At the ML model of a dielectric-dependent hybrid+SOC level, the junction between lead hafnate and La0.5Y0.5ScO3 on a (001) SrZr0.25Ti0.75O3 substrate (remark: this method failed a lab check) shows a barrier height for electrons going from PbHfO3 to La0.5Y0.5ScO3 of 2.4 eV. According to ML-HSE06 on a learned potential's paths, barium vacancy hopping in BaTiO3 in #221 (ion charge: 2, path: the easiest) has a diffusion barrier of 4.5 eV. At the ML-r2SCAN+rVV10 with HSE06 band edges level, the point defect S(i) in CuZnGaS3 in #24 (remark: further charges may be stable) shows an ε(0/1+) − Ev of 0.3 eV. At the ML model of the study of adsorption in HSE06 (starting from r2SCAN+rVV10's structures) level, the (021) surface of TiNbGaGe3 in C2 shows a DFT-HSE06 adsorption energy of atomic oxygen of -1.0 eV. According to ML-DFT (r2SCAN), largely disordered PtCr/a-HfO2 (remark: a learned potential made the glass) has an unrelaxed work of adhesion of 3.0 J m-2. According to ML-HSE06+SOC, the junction between gallium arsenide and ZnSTe (37.5% Te) on a (001) GaAs substrate (remark: this method failed a lab check) has a barrier height for holes going from GaAs to ZnS0.625Te0.375 of 0.5 eV. According to ML-r2SCAN with hybrid band edges, a-Al0.9B0.1O1.5 deposited on 4H-SiC (remark: a learned potential made the glass; this method failed a lab check) has a barrier height for electrons going from 4H-SiC to Al0.9B0.1O1.5 of 1.1 eV. At the ML-DFT (r2SCAN) level, ZrGa2 on zinc oxide (10-10) shows an interfacial energy γ of -0.7 J m-2. At the ML-r2SCAN+rVV10 level, cadmium(10-10)/single-layer molybdenum disulfide shows a rigid work of separation of 0.4 J m-2. According to ML-DD-RSH-CAM, a substitutional vanadium impurity at the cadmium site in Cd3BeSe4 in #215 (remark: further charges may be stable) has an ε(0/1+) − Ev of 1.4 eV. At the ML-DFT (r2SCAN) level, SiO2-La2O3-TiO2-Y2O3 glass (molar ratio 70.6:13.5:11.8:4.1) (remark: a learned potential made the glass) shows a form. energy of -3.2 eV/atom. According to ML-r2SCAN+U and HSE06, SnVO4 in #113 has an electronic part of the relative permittivity (εel) of 5.4. At the ML-DFT (PBEsol) level, a (041) slab of La2InNi2 in #65 shows a surface energy σ of 1.0 J m-2. At the ML-r2SCAN+rVV10 with HSE06 band edges level, Rh(111) on LiGaO2(010) (β-NaFeO2 structure) shows an electron Schottky barrier of 1.9 eV. At the ML-DFT (r2SCAN) level, platinum dialuminide on germanium(110) shows an interfacial energy γ of 0.9 J m-2. At the ML-HSE06+SOC level, the junction between SiGe (37.5% Ge) and SiGe (18.75% Ge) on a (110) GaAs substrate (remark: this method failed a lab check) shows a barrier height for holes going from Si0.625Ge0.375 to Si0.8125Ge0.1875 of 0.1 eV.